Properties predicted by machine learning for real and hypothetical materials (not simulated directly):

ML-DFT (r2SCAN) predicts that cubic LaYAgZn in No. 216 has a permittivity at 633 nm (ε2) of 13.4.
ML-DFT (r2SCAN) gives cubic Sc₅NiCu₄ in No. 198 a permittivity at 633 nm (ε2) of 8.4.
ML-DFT (r2SCAN) gives tetragonal Ba₂Pd₄Ga₃Si in No. 115 a permittivity at 633 nm (ε2) of 12.7.
ML-DFT (r2SCAN) gives EuPtSi3 in I4mm a permittivity at 633 nm (ε2) of 17.4.
ML-DFT (r2SCAN) gives monoclinic La₂Ru₂B₂C in No. 12 a permittivity at 633 nm (ε2) of 16.3.
ML-DFT (r2SCAN) predicts that Ba4Sr9La2Mg9 in P312 has a permittivity at 633 nm (ε2) of 7.9.
ML-DFT (r2SCAN) predicts that tetragonal Lu₂Ru₃Si₅ in No. 128 has a permittivity at 633 nm (ε2) of 16.4.
ML-DFT (r2SCAN) gives cubic Er₂In₇Cu₃Bi₂Pt₂ in No. 216 a permittivity at 633 nm (ε2) of 30.9.
ML-DFT (r2SCAN) gives tetragonal HfNbPd₆ in No. 123 a permittivity at 633 nm (ε2) of 35.5.
ML-DFT (r2SCAN) gives tetragonal Sc₄Ni₃Ge in No. 123 a permittivity at 633 nm (ε2) of 9.3.
ML-DFT (r2SCAN) gives tetragonal ScTiRh₄Ga₂ in No. 123 a permittivity at 633 nm (ε2) of 17.5.
ML-r²SCAN+rVV10 gives tetragonal Ba₂CaMn₂Bi₆Ru in No. 139 a permittivity at 633 nm (ε2) of 13.1.
ML-DFT (r2SCAN) gives Be5Cu2Al5 in P-3 a permittivity at 633 nm (ε2) of 32.0.
ML-DFT (r2SCAN) gives tetragonal Ce₃Al₆Ga₃CuNi₂ in No. 83 a permittivity at 633 nm (ε2) of 22.8.
ML-DFT (r2SCAN) gives rhombohedral Sc₂MgAu₆ in No. 146 a permittivity at 633 nm (ε2) of 17.4.
ML-DFT (r2SCAN) gives CaLa5Zn3 in P63/mcm a permittivity at 633 nm (ε2) of 21.0.
ML-DFT (r2SCAN) gives cubic Te₄SnBi in No. 216 a permittivity at 633 nm (ε2) of 18.7.
ML-DFT (r2SCAN) gives trigonal AlZn₁₂Ga₈NiAs₈ in No. 162 a permittivity at 633 nm (ε2) of 23.0.
ML-DFT (r2SCAN) predicts that tetragonal La₄Rh₂Sn in No. 122 has a permittivity at 633 nm (ε2) of 19.7.
ML-DFT (r2SCAN) gives rhombohedral Ti₂AlN in No. 166 a permittivity at 633 nm (ε2) of 21.0.
ML-DFT (r2SCAN) gives tetragonal AcMnCoSi₂ in No. 119 a permittivity at 633 nm (ε2) of 17.5.
ML-DFT (r2SCAN) predicts that monoclinic NiIrSe₄ in No. 10 has a permittivity at 633 nm (ε2) of 19.6.
ML-DFT (r2SCAN) gives orthorhombic Pd₂PbSn in No. 59 a permittivity at 633 nm (ε2) of 14.6.
ML-DFT (r2SCAN) gives tetragonal HfRu₄Ge₂ in No. 136 a permittivity at 633 nm (ε2) of 31.8.